Estimates, from a fitted model

For comparison, Hf0.94Sm0.06S1.909 has an ML-estimated elastic constant c12 of 36 gigapascals.

For comparison, intermetallic TaCu has an ML-estimated elastic constant c12 of 160 gigapascals.

For comparison, ScAsO4 has an ML-estimated elastic constant c12 of 120 gigapascals.